Machine-learning estimates, not calculations

compound & theory & interfacial work of separation [J/m2] \\
\hline
ScS(100) (Fm-3m)/NiSi(001) (Pnma) junction & ML-r2SCAN+rVV10 & 1.76 \\
ZnIn$_2$Te$_4$(100) (I-4)/AlP(100) (F-43m) junction & ML-r2SCAN+rVV10 & 1.44 \\